A machine-learned model estimated all of the following values to approximate the stated functional; they are not calculations or measurements. Some random noise has been added.

Checked the estimated r2SCAN interface segregation energy (referenced to the dopant inside the semiconductor, negative if the best interface site attracts it) for In at a site normally held by Si at the interface that Si(111) forms with Mo (remark: an idealized interface) and got about -1.07 eV.
Estimated HSE06 predicts the binding energy (energy released when two neutral defects form a neutral pair) for an extra N atom between lattice sites and a single La atom replacing Ge in adjacent positions in the SiGe lattice to be 2.4 eV.
The estimated r2SCAN data give the best-site segregation energy (interface minus semiconductor interior) for the Ag_i defect at the interface of Ca on Si(001) (remark: an idealized interface) as about -3.1 eV.
What does estimated r2SCAN give for the work of separation of the Sn(100)/Ta-ended TaB2(0001) (aluminium diboride structure) boundary decorated with Ti at 0.60 monolayer coverage (remark: not checked against measurements)? 3.06 J/m2.
Result for B-ended CuAl2-type Ta2B(001) coated with K(110), with an amount of Cr equivalent to 0.86 ML at the boundary (remark: this method has passed no lab check, and failed one on pairs that react), estimated r2SCAN+rVV10 level, work of separation after relaxation: about 1.4 J/m2.
Applied to the interface between Ru(0001) and C-ended W2C(110) (ζ-Fe2N structure) containing F at a coverage of 1/2 ML (remark: not checked against measurements), estimated r2SCAN gives the work of separation (relaxed separated slabs minus the joined interface, per unit area, with the impurity on its preferred side) as 0.4 J/m2.
Going by estimated r2SCAN, the interfacial segregation energy for In on the Ge sublattice placed at the W2B-on-Ge(110) interface (remark: an idealized interface) should be -0.96 eV.
The neutral-pair binding energy (positive when the pair is more stable than its separate neutral parts) that estimated HSE06 assigns to Ge containing substitutional Ba and interstitial Cu as nearest neighbours is 2.4 eV.
Turning to the 1NN complex of Sr on the Ge sublattice with a single Zn interstitial in GeO2 (P3121), the estimated HSE06 neutral complex binding energy amounts to 6.28 eV.
Result for In substituting for Si at an interface site in the amorphous B0.9Hf0.1O1.55/Si(001) stack (remark: an idealized interface; a learned potential made the glass), estimated r2SCAN level, segregation energy per dopant atom: about 0.1 eV.
Evaluating the relaxed work of adhesion for an interface holding H at a dose of 4.4e14 cm^-2 between TiN(001) and C49-type TiSi2(111) (remark: not checked against measurements) with estimated r2SCAN gives 0.5 J/m².
For an extra Cl atom between lattice sites and Te substituting for S side by side in ZnS (F-43m), the pair binding strength (energy by which the neutral pair lies below its separate neutral constituents) at the estimated HSE06 level of theory is about 0.6 eV.
Estimated HSE06 predicts the pair binding energy (neutral charge states, negative if unbound) for substitutional S on the N site and one Nb atom in place of a host Ga atom on neighbouring sites in GaN to be -0.1 eV.
Method: estimated HSE06; property: interstitial trapping energy; structure: a single O interstitial trapped by the Se4V complex in Si (Fd-3m) (remark: all defects neutral); value: 1.4 eV.
Property: relaxed separation work; system: RuAl(110) on Al2O3(100) (β-gallia structure) with a sheet density of 1.0e15 C atoms per cm² trapped beneath the film (remark: not checked against measurements); estimated r2SCAN value: 0.1 J/m².
